TiB2/SiGe(100) Schottky junction; ML-r2SCAN with HSE06 band edges (remark: this method failed a lab check); φBn: 0.62 eV
Ru6Sc5W (221) surface (space group Cmmm); ML-PBEsol; vacuum work function: 4.02 eV
cubic BaTe(100)/cubic BeSe(100) heterojunction; ML-r2SCAN+rVV10 with HSE06 band edges; hole barrier from the film into the substrate: 0.14 eV
cupric chromate (1-10) surface (space group P-1); ML-r2SCAN+U+rVV10; surface energy: 0.50 J/m^2
In5Ni3Pb2F30 (space group C2/c); ML-r2SCAN and HSE06; high-frequency dielectric constant: 2.50
K0.5Ag0.5Ta0.5Nb0.5O3/K0.5Na0.5Nb0.5Sb0.5O3 on NaTa0.25Sb0.75O3(001); an ML model of a dielectric-dependent hybrid + SOC (remark: this method failed a lab check); hole barrier from the first layer into the second layer: 1.06 eV
orthorhombic NiGe(101) contact on scheelite CaWO4(112); ML-r2SCAN+rVV10 with HSE06 band edges (remark: this method failed a lab check); φBn: 1.26 eV
AlF31Mg7OZn8 (space group Cm); ML-r2SCAN+rVV10; electron band mass: 0.55 m_0
In0.0625Al0.8125Ga0.125As0.9375Sb0.0625/In0.375Ga0.625As0.0625P0.9375 heterojunction, pseudomorphic on Ge(110); ML-HSE06 + SOC (remark: this method failed a lab check); electron barrier from the first layer into the second layer: 0.03 eV
amorphous SiO2/HfO2 with an oxide layer of 75% Ca and 25% In; ML-r2SCAN (remark: a learned potential made the glass; this method failed a lab check; the HfO2 is largely crystalline); threshold voltage shift ΔVth: -0.733 V
Ba3Li2Na3P5Sr2 (110) surface (space group Cmmm), from the bulk band edges; ML-HSE06; ionization potential: 2.91 eV
K3NiNp2O9 (space group P3m1); ML-r2SCAN+U; G-modulus: 47.0 GPa
Al2Pd3Zr3 (space group P63/mcm); ML-r2SCAN; bulk elastic modulus: 144 GPa
NbSi2/H-terminated diamond(111) Schottky junction; ML-r2SCAN; interfacial energy: 1.16 J/m^2
a-Sn–Zn–Si–O (22 at.% Sn, 8.3 at.% Zn, 5.8 at.% Si and 63.9 at.% O); ML-r2SCAN with HSE06's shift (remark: a learned potential made the glass; this method failed a lab check); estimated optical gap E_opt from Tauc extrapolation: 2.59 eV
Ca3Cd(O2)4 (space group R-3); ML-r2SCAN; high-frequency dielectric constant: 3.32